Approximate values: calculated results with some random noise added.

Next is the heterojunction formed by Si₀.₅Ge₀.₅ on (111)-oriented Si (remark: the alloy is an ordered stand-in), where approximate DFT-HSE06 puts the conduction-band edge of Si₀.₅Ge₀.₅ above that of Si at about -0.05 eV.
For germanium at the silicon position adjacent to phosphorus at the silicon position in 4H-SiC, the approximate DFT-HSE06 binding energy for neutral pair from neutral constituents (positive means attraction) is 0.03 eV.
The approximate HSE06 + spin-orbit coupling result for the electron Schottky barrier shift Δφ_Bn of Sn_Si at the a-Ti₀.₅₀Si₀.₅₀/Si contact (plane 3, site 1, 4 Si neighbours, wide sample 7) is about -0.2 eV.
For C on O's site next to Ta on Hf's site in HfO2 (Pca21), approximate DFT-HSE06 gives the E_CBM - E(-/3+) as 2.96 eV.
Using approximate r2SCAN+rVV10 with HSE06 band edges, we find that the Schottky barrier Φ_n for NbSb₂(20-1) [C2/m] deposited on InGaZnO₄(11-20) [R3m] (remark: this method failed a lab check: a barrier's change between two metals on one substrate) is 0.07 eV.
Approximate r2SCAN (VASP, relaxed) predicts the electron Schottky barrier shift Δφ_Bn for a substitutional phosphorus impurity at the a-Ti₀.₅₀(Si,Ge)0.50-on-Si₀.₅Ge₀.₅ contact (sample 7, atomic plane 3, Si site 1, first shell of 3 Ge and 1 Si) to be -0.77 eV.
For sodium at the tin position adjacent to yttrium at the tin position in α-SnO (P4/nmm), approximate DFT-HSE06 gives the binding energy for neutral pair from neutral constituents (positive means attraction) as 1.20 eV.
Note on sulfur at the oxygen position adjacent to tantalum at the hafnium position in monoclinic HfO₂ (remark: a level of S_O–Ta_Hf may be missing): E_CBM - E(0/+) with approximate DFT-HSE06 is about 1.2 eV.
Approximate DFT-HSE06 | silicon substituted for aluminum or gallium at the interface between Al₀.₂₅Ga₀.₇₅As and the GaAs(001) substrate (incorporated dose: 1.56x10^14 at/cm2) | segregation energy from bulk Al₀.₂₅Ga₀.₇₅As | about 0.0 eV
The approximate r2SCAN+rVV10 with HSE06 band edges result for the conduction-band edge of MgI₂ above that of HfS₂ of the MgI₂/HfS₂ vdW heterojunction is about 2.2 eV.
